Predictions of a model fitted to DFT for real and hypothetical materials.

We ran ML-r²SCAN on the (0 0 1) facet of La4NiAl3O12 (I4/mmm) and found that its surface formation energy is 1.60 J/m2. When Mg4Nb3AlNi (C2/m) is calculated with ML-r²SCAN, the Drude plasma frequency is 3.08 eV.